Estimated by a model fitted to DFT

{"compound": "monoclinic ZrO2", "system": "complex of a Re atom occupying a Zr site and a Cr_i interstitial", "method": "estimated HSE06", "binding energy of the pair in charge state -3 [eV]": 1.02}
{"compound": "bixbyite In2O3", "system": "complex of substitutional beryllium on the indium sublattice and substitutional bromine on the oxygen sublattice", "method": "ML-HSE06", "reaction energy gain for Be_In(+1) + Br_O(+2) → Be_In–Br_O(+3) [eV]": 1.61}
{"compound": "polar orthorhombic HfO2", "system": "W_Hf-C_i pair", "method": "surrogate HSE06", "binding energy at E_F = the host's own trapped hole's level [eV]": -1.08}
{"compound": "cubic diamond (C)", "system": "Be_i-Cl_i complex", "method": "ML-HSE06", "pair binding energy for a Fermi level at the conduction band's bottom [eV]": 1.73}
{"compound": "θ-Al2O3", "system": "Sb on Al's site next to a vacancy of O", "method": "ML-predicted HSE06", "complex binding energy, Sb_Al(+1) + v_O(0) → Sb_Al–v_O(+1) [eV]": 2.25}
{"compound": "3C-SiC", "space_group": "F-43m", "system": "C on Si's site next to Zn on Si's site", "method": "estimated HSE06", "complex binding energy for total charge 0 [eV]": 0.35}
{"compound": "CuAu-I ordered InGaAs2", "system": "I on As's site next to N on As's site, an ordered alloy", "method": "ML-HSE06", "binding energy with pair and constituents neutral [eV]": 0.16}
{"compound": "silicon", "system": "Pd in place of one Si atom paired with a Cl atom at an interstitial site", "method": "estimated HSE06", "binding energy when E_F lies at the conduction band's bottom [eV]": 1.34}
{"compound": "2H-WS2", "system": "complex of Al at a W site and a Se_S substitution", "method": "ML-predicted HSE06", "neutral-state association energy [eV]": 0.02}
{"compound": "β-Si3N4", "system": "Ge_Si-Na_i complex", "method": "ML-estimated HSE06", "fixed-charge binding energy (q = -3) [eV]": 0.23}
{"compound": "zinc-blende AlAs", "system": "complex of Fe in place of one Al atom and P substituting for Al", "method": "ML-HSE06", "binding energy associated with Fe_Al(-1) + P_Al(+2) → Fe_Al–P_Al(+1) [eV]": 0.88}
{"compound": "molybdenite (MoS2)", "space_group": "P63/mmc", "system": "first-neighbour pair formed by interstitial H and an interstitial F atom", "method": "ML-estimated HSE06", "energy gain upon F_i(-1) + H_i(+1) → F_i–H_i(0) [eV]": 0.95}
{"compound": "wurtzite AlN", "system": "Ga on Al's site next to Se on N's site", "method": "surrogate HSE06", "binding energy for all-neutral constituents [eV]": 0.34}
{"compound": "MgO", "space_group": "Fm-3m", "system": "complex of a C_O substitution and F replacing an O atom", "method": "surrogate HSE06", "binding energy for C_O(-1) + F_O(+1) → C_O–F_O(0) [eV]": 0.63}
{"compound": "β-Ga2O3", "system": "interstitial N atom as a nearest neighbour of substitutional Si on the Ga site", "method": "estimated HSE06", "binding energy of the pair in charge state +3 [eV]": -0.81}
{"compound": "α-quartz SiO2", "system": "Al on Si's site next to interstitial O", "method": "ML-HSE06", "E_B (neutral) [eV]": 1.67}
{"compound": "B4 ZnO", "system": "Sn on Zn's site next to interstitial Li", "method": "ML-estimated HSE06", "binding energy associated with Sn_Zn(+2) + Li_i(+1) → Sn_Zn–Li_i(+3) [eV]": -0.95}
{"compound": "wurtzite GaN", "system": "carbon in place of one nitrogen atom paired with calcium in place of one gallium atom", "method": "surrogate HSE06", "charge-conserving binding energy for C_N(+3) + Ca_Ga(+1) → C_N–Ca_Ga(+4) [eV]": 3.26}
{"compound": "HfZrO4", "space_group": "Pc", "system": "N_O-Sb_Zr pair, an ordered alloy", "method": "ML-predicted HSE06", "charge-conserving binding energy for N_O(+3) + Sb_Zr(+1) → N_O–Sb_Zr(+4) [eV]": -0.07}
{"compound": "zinc-blende InP", "system": "nearest-neighbour pair of one Y atom in place of a host In atom and an extra Li atom between lattice sites", "method": "ML-predicted HSE06", "binding energy for E_F pinned at the conduction band's bottom [eV]": 0.06}